Calculated results with some random noise added

HfO2 in Pca21, C on O's site next to Ti on Hf's site / approximate HSE06 / complex binding energy for Fermi energy at the conduction band edge (positive = bound): -1.09 eV